PaLa$_3$K$_3$S$_8$ (R$\bar{3}$m) by ML-r²SCAN+rVV10 → CBM effective mass 1.1 mₑ
Hg$_{21}$Cd$_3$Tl$_{16}$S$_{16}$ (Cmmm) by ML-G0W0 with spin-orbit coupling → predicted electronic band gap 0.5 eV